| formula | space group | system | functional | work function [eV] |
|---|---|---|---|---|
| Cu7Sn10Sb14As2 | P212121 | (100) surface | ML-PBEsol | 4.61 |
| TlAg₆O₈(NO₃) | Fd3̄m, no. 227 | (1 1 1) face | ML-r2SCAN | 6.03 |
| (011̄8)-oriented ordered Ba₀.₅Ca₁.₅Al₀.₇₅Ga₀.₂₅Pd₂ surface | R3m, no. 160 | - | ML-r2SCAN | 2.87 |
| YNiGa | P21/c | (100) surface | ML-r2SCAN | 3.19 |